Compound; Symmetry; System; Method; Result
Sr2Mo2AsPO12; No. 7; at 300 K; ML-r2SCAN+U; κ_lat (c axis) 1.08 W/m-K
Ca8Zn6InGa2; No. 164; -; ML-r²SCAN; lowest plasmon energy ħω_pl 11.2 eV